Estimates, from a fitted model

# ML-estimated H_V [GPa]; ML-estimated thermal conductivity λ [W m⁻¹ K⁻¹]
Ba3N2 2.31 1.12
Ru3BCr 9.4 15.6
YbBa$_{2}$Sb$_{2}$ 2.04 0.94
GeDyAgS$_{3}$ 2.71 0.80
Hf$_{1.98}$Ni$_{2}$Sn$_{1.02}$ 10.4 15.8
O3PbZn 5.2 4.03
Ti$_{5.061}$P$_{0.15}$Ge$_{2.327}$Al$_{0.462}$ 9.6 5.4
cubic Zr$_{2}$AlSn [Fm$\bar{3}$m] 5.9 17.2
Rb$_{4}$Ti$_{3}$Zn$_{6}$O$_{14}$ 5.6 1.93
Ru$_{2}$B 11.1 18.9
Dy$_{1.85}$Ca$_{3.15}$Ge$_{4}$ 3.85 6.5
cubic arsenic nitride [Fm$\bar{3}$m] 6.2 22.3
LaMo 1.95 13.4
Ag$_{0.12}$Te$_{0.88}$ 0.94 5.9
Pt$_{0.99}$Pd$_{0.08}$Se$_{1.94}$S$_{0.06}$ 1.52 3.72
monoclinic Cu$_{0.0282}$Ag$_{0.0018}$As$_{1.94}$Te$_{2.94}$ [C2/m] 1.70 1.12
NdMnGe$_{5}$C 5.6 5.2
InVTaMoW 5.4 15.6
Sc$_{2}$CoO$_{4}$ 10.5 6.8
Co1.96Os0.103Fe0.927Sn1.01 5.0 47.0
Gd$_{2.99}$Nd$_{0.01}$Sc$_{1.994}$Cr$_{0.006}$Ga$_{3}$O$_{12}$ 11.7 3.78
La3Si2 3.84 1.28
BSiW 21.1 31.3
SrAgTe$_{0.8}$S$_{0.2}$F 1.61 0.93
GeNi$_{2}$ 3.81 22.0
MgPt$_{2}$S$_{3}$ 4.24 6.3
KBi 0.53 4.20
VS$_{0.01}$N$_{0.99}$ 13.7 26.4
K$_{3}$Ta$_{4}$Br$_{3}$O$_{19}$ 3.14 1.51
K$_{3}$Yb$_{3}$Bi$_{2}$Se$_{9}$ 1.40 0.86
Zn$_{13}$Si$_{4}$ 4.25 43.9
La3Ge 1.40 7.2